These calculated values have been blurred a little, so none is exact

1. hexagonal La2O3, F_O-Sr_La pair: approximate HSE06 binding energy (positive if they attract) (F_O(+1) + Sr_La(-1) → F_O–Sr_La(0)) 0.24 eV
2. α-quartz SiO2, V_Si defect as a nearest neighbour of an interstitial Li atom: approximate HSE06 (remark: the host may rearrange around v_Si–Li_i(0)) neutral binding energy 5.48 eV
3. 4H-SiC, As_Si-Sc_Si complex: approximate HSE06 binding energy (positive if they attract) (As_Si(+1) + Sc_Si(0) → As_Si–Sc_Si(+1)) -0.22 eV
4. polar orthorhombic HfO2 [Pca21], Zr-on-Hf substitution directly beside Zr occupying one Hf site: approximate HSE06 binding energy of the -1 complex 0.4 eV
5. cubic Y2O3, Al_Y-Zr_Y complex: approximate HSE06 binding energy (positive if they attract) (Al_Y(+1) + Zr_Y(+1) → Al_Y–Zr_Y(+2)) 0.59 eV
6. Hf0.5Zr0.5O2 in hafnia's polar orthorhombic form, with Hf and Zr in alternate (001) planes, La occupying one Hf site immediately neighbouring W on the Hf sublattice: approximate HSE06 energy released by the reaction La_Hf(-1) + W_Hf(+2) → La_Hf–W_Hf(+1) 0.43 eV
7. zinc-blende GaAs [F-43m], Ga occupying one As site adjacent to Sn at a site normally held by Ga: approximate HSE06 (remark: Ga_As–Sn_Ga(0) can rearrange into a lower defect) binding energy in the neutral charge state 1.87 eV
8. wurtzite GaN [P63mc], first-neighbour pair formed by Fe occupying one Ga site and the Ca_Ga substitutional defect: approximate HSE06 reaction energy gain for Ca_Ga(-1) + Fe_Ga(0) → Ca_Ga–Fe_Ga(-1) 0.1 eV
9. β-Ga2O3 [C2/m], C on O's site next to C on O's site: approximate HSE06 binding energy with pair and constituents neutral 1.46 eV
10. sinoite (Si2N2O), V_O vacancy beside a fluorine atom occupying an oxygen site: approximate HSE06 (remark: the host may rearrange around F_O(0)) E_B (neutral) -0.42 eV
11. monoclinic ZrO2 [P21/c], Mg at a Zr site beside a Ge atom occupying a Zr site: approximate HSE06 (remark: the host may rearrange around Ge_Zr–Mg_Zr(0)) binding energy of the neutral pair 1.2 eV
12. α-Al2O3, vacant Al site beside La replacing an Al atom: approximate HSE06 (remark: La_Al–v_Al can rearrange into a lower defect; v_Al can rearrange into a lower defect) association energy for La_Al(0) + v_Al(-1) → La_Al–v_Al(-1) 1.75 eV
13. Si-I, Al in place of one Si atom next to a Co atom at an interstitial site: approximate HSE06 fixed-charge binding energy (q = 0) 0.47 eV
14. beta-Si3N4 [P63/m], C on Si's site next to a vacancy of N: approximate HSE06 (remark: C_Si–v_N can rearrange into a lower defect) energy lowering upon pairing, C_Si(-1) + v_N(-1) → C_Si–v_N(-2) 2.53 eV
15. wurtzite ZnO, complex of aluminum substituting for zinc and sodium substituting for zinc: approximate HSE06 (remark: a level of Na_Zn may be missing) binding energy for E_F pinned at the valence band's top 0.21 eV
16. zinc-blende CdTe [F-43m], As on Te's site next to In on Cd's site: approximate HSE06 neutral binding energy 2.4 eV
17. bixbyite In2O3 [Ia-3], N at a site normally held by O directly beside Ti substituting for In: approximate HSE06 (remark: N_O–Ti_In(+5) may not be converged) binding energy (positive if they attract) (N_O(+4) + Ti_In(+1) → N_O–Ti_In(+5)) -1.24 eV
18. wurtzite AlN, nearest-neighbour pair of the Ti_Al substitutional defect and Y substituting for Al: approximate HSE06 pair binding energy at total charge +1 0.25 eV
19. cubic Sc2O3, nearest-neighbour configuration of one N atom in place of a host O atom and the Si_Sc substitutional defect: approximate HSE06 defect-pair binding energy for N_O(+3) + Si_Sc(+1) → N_O–Si_Sc(+4) 1.26 eV